Surrogate-model predictions

Crystal & Functional & Remark & Interface separation energy [J m-2] \\
\hline
Ta (100) [Im$\bar{3}$m] on top of MgCN$_2$ (01$\bar{1}$2) [R$\bar{3}$m] & estimated r2SCAN+rVV10 & this method failed a lab check: work of separation & 1.7 \\